Estimated by a model fitted to DFT

When Se on the O sublattice as a nearest neighbour of the Sc-on-Hf substitution in monoclinic HfO2 (P21/c) is calculated with surrogate HSE06, the binding energy at E_F = mid-gap is 0.31 eV.
When a complex of one Mn atom in an interstitial position and N at a site normally held by C at nearest-neighbour separation in 3C-SiC is calculated with ML-HSE06, the binding energy when E_F lies at the valence band's top is -1.21 eV.